Machine-learning estimates, not calculations

Calculations on P-31c Ti6O(10-10) on Ibam Ti6Ge5(110) with surrogate r²SCAN+rVV10 yield a work of separation per unit area of 3.91 J/m². With surrogate r²SCAN+rVV10, we obtain for K(110) deposited on delafossite-type PtCoO2(11−20) (remark: this method has passed no lab check, and failed one on pairs that react) an interface separation energy of 1.28 J/m². With surrogate r²SCAN+rVV10, we obtain for TaC(100) grown on NbAs2(001) a work of separation per unit area of 2.79 J/m². Calculations on ThRh3(100) grown on NaBr(100) with surrogate r²SCAN+rVV10 (remark: this method failed a lab check: work of separation) yield a work of separation per unit area of 0.8 J/m². With surrogate r²SCAN+rVV10, we obtain for PdCoO2(0001) grown on CoSn(20-21) a work of separation per unit area of 4.02 J/m². Calculations on SrHg(110) grown on AlAs(100) with surrogate r²SCAN+rVV10 (remark: this method failed a lab check: work of separation) yield a work of separation per unit area of 1.53 J/m². With surrogate r²SCAN+rVV10, we obtain for AlInP2(100) [zincblende (110)] grown on Li3N(10-10) a work of separation per unit area of 1.51 J/m². With surrogate r²SCAN+rVV10, we obtain for MgB2(0001) grown on WC(10-11) a work of separation per unit area of 4.94 J/m². Calculations on LaMg3(110) grown on AlInAs2(100) [zincblende (110)] with surrogate r²SCAN+rVV10 (remark: this method failed a lab check: work of separation) yield a work of separation per unit area of 1.62 J/m². With surrogate r²SCAN+rVV10, we obtain for Pb(111) on Ta2C(01−11) (anti-CdI2 structure) (remark: this method has passed no lab check, and failed one on pairs that react) an interface separation energy of 1.84 J/m². Calculations on ThTe(110) grown on BaTe(100) with surrogate r²SCAN+rVV10 (remark: this method failed a lab check: work of separation) yield a work of separation per unit area of 0.65 J/m². With surrogate r²SCAN+rVV10, we obtain for PrHg(111) grown on ZnSiO3(100) (remark: this method failed a lab check: work of separation) a work of separation per unit area of 2.48 J/m². With surrogate r²SCAN+rVV10, we obtain for PdHg(110) grown on NiB(111) a work of separation per unit area of 2.27 J/m². With surrogate r²SCAN+rVV10, we obtain for Ir4Si5(10-1) grown on PrCuS2(001) (remark: this method failed a lab check: work of separation) a work of separation per unit area of 1.43 J/m². With surrogate r²SCAN+rVV10, we obtain for TiO2(112) (I41/amd) grown on Ba3SiO5(110) a work of separation per unit area of 1.5 J/m². With surrogate r²SCAN+rVV10, we obtain for MgAg(100) grown on hexagonal NbN(10-10) a work of separation per unit area of 2.23 J/m².